These calculated values have been blurred a little, so none is exact

- beta-Ga2O3 (space group C2/m), (Zr_Ga + Be_Ga) complex: approximate HSE binding energy of the complex for Fermi level at the conduction band minimum (energy cost of separating the pair) 0.74 eV
- zinc-blende GaAs (space group F-43m), (Si_Ga + Be_Ga) complex: approximate HSE binding energy of the complex for neutral defects (energy cost of separating the pair) 1.15 eV